Q: What does ML-r²SCAN give for melt-quenched amorphous silicon aluminum oxynitride (Al/(Si+Al) = 0.48, N/(N+O) = 0.52) (remark: a learned potential made the glass)?
A: The static dielectric constant is 8.3.

Q: What does ML-r²SCAN give for melt-quenched amorphous La₀.₆₃Si₀.₂₆Ti₀.₁₁O₁.₆₉ (remark: a learned potential made the glass)?
A: The static dielectric constant is 19.2.

Task: estimate the ML-r²SCAN result for melt-quenched amorphous Hf₀.₇₄La₀.₁₆Al₀.₁O₁.₈₇ (remark: a learned potential made the glass).
Answer: static dielectric constant 19.2

Q: What does ML-r²SCAN give for melt-quenched amorphous Se₀.₆₉Ga₀.₁₉Ge₀.₁₂ (remark: a learned potential made the glass)?
A: The static dielectric constant is 10.1.